Surrogate-model predictions

| Crystal | Theory | Remark | Work of separation [J/m²] |
|---|---|---|---|
| Tm (10-10) [P63/mmc] on a Pd2B (101) [Pnnm] substrate | ML-r²SCAN+rVV10 | - | 3.78 |
| Ga(010) on Si-ended W5Si3(110) (W5Si3 structure) | ML-r²SCAN+rVV10 | this method has passed no lab check, and failed one on pairs that react | 2.02 |
| SrTiO3 (110) [Pm-3m] on a Li3N (10-10) [P6/mmm] substrate | ML-r²SCAN+rVV10 | - | 0.91 |
| Im-3m W(100) on R-3m RbDyO2(10-14) | ML-r²SCAN+rVV10 | this method failed a lab check: work of separation | 1.71 |
| P63/mmc Re(0001) on P63/mmc BaAgSb(11-20) | ML-r²SCAN+rVV10 | this method failed a lab check: work of separation | 2.19 |
| Nb3Ge (111) [Pm-3n] on a Pd4S (001) [P-421c] substrate | ML-r²SCAN+rVV10 | - | 4.66 |
| TiSb2 (101) [I4/mcm] on a ScSe (100) [Fm-3m] substrate | ML-r²SCAN+rVV10 | - | 1.04 |
| V2AlC (0001) [P63/mmc] on a MnTiO3 (01-12) [R-3] substrate | ML-r²SCAN+rVV10 | this method failed a lab check: work of separation | 2.87 |
| ScB2 (10-11) [P6/mmm] on a Nb3Se4 (10-10) [P63/m] substrate | ML-r²SCAN+rVV10 | - | 1.68 |
| PdAs2 (110) [Pa-3] on a Cu2SnTe3 (010) [Imm2] substrate | ML-r²SCAN+rVV10 | - | 1.04 |
| MnPt (001) [P4/mmm] on a NbB (010) [Cmcm] substrate | ML-r²SCAN+rVV10 | - | 4.28 |
| ZrTe (10-10) [P-6m2] on a La2TiO5 (001) [Pnma] substrate | ML-r²SCAN+rVV10 | this method failed a lab check: work of separation | 0.49 |
| Fe (111) [Im-3m] on a NdSe (100) [Fm-3m] substrate | ML-r²SCAN+rVV10 | - | 2.17 |
| Fm-3m Pd(111) on Pnma SrIn2O4(001) | ML-r²SCAN+rVV10 | this method failed a lab check: work of separation | 1.63 |
| P4/mmm TiAlN2(110) [rock salt (100)] on P6/mmm YGa2(11-20) | ML-r²SCAN+rVV10 | - | 1.31 |
| AuSn (10-11) [P63/mmc] on a RbCaF3 (100) [Pm-3m] substrate | ML-r²SCAN+rVV10 | this method failed a lab check: work of separation | 0.45 |
| PtIn2 (111) [Fm-3m] on a La2O2Se (0001) [P-3m1] substrate | ML-r²SCAN+rVV10 | this method failed a lab check: work of separation | 0.71 |
| ZnCr2O4 (100) [Fd-3m] on a SnF4 (001) [I4/mmm] substrate | ML-r²SCAN+rVV10 | - | 1.58 |
| Ta3AlC2 (0001) [P63/mmc] on a RuO2 (100) [P42/mnm] substrate | ML-r²SCAN+rVV10 | - | 4.92 |
| ThO2 (110) [Fm-3m] on a LaGaO3 (100) [Pnma] substrate | ML-r²SCAN+rVV10 | - | 1.46 |
| ZnTiO3 (0001) with a Be (0001) overlayer | ML-r²SCAN+rVV10 | this method failed a lab check: a work of adhesion's change between two substrates | 1.06 |
| LaRh2 (111) [Fd-3m] on a V3S (110) [I-42m] substrate | ML-r²SCAN+rVV10 | - | 2.59 |
| Ti2InN (0001) [P63/mmc] on a SrAl4O7 (100) [C2/c] substrate | ML-r²SCAN+rVV10 | this method failed a lab check: work of separation | 1.99 |
| CaH2 (100) [Pnma] on a Lu2Si2O7 (110) [C2/m] substrate | ML-r²SCAN+rVV10 | - | 1.12 |